compound & space group & functional & remark & result \\
\hline
Sb(0001) on Ni2Si(101) (Co2Si structure) & - & ML-r2SCAN+rVV10 & this method failed a lab check & interface separation energy 1.44 J/m² \\
RuAl (110)/Si-terminated Ti₃SiC₂ (0001) (312 MAX structure) & - & ML-r2SCAN+rVV10 & this method failed a lab check & interface separation energy 4.17 J/m² \\
tantalum containing dissolved titanium at 800 kelvin & - & ML-r2SCAN & - & segregation free energy at grain boundaries (ΔF_seg) -0.40 eV \\
KBiO(SO4) & I-4 & ML-r2SCAN & - & electron band mass 1.12 mₑ \\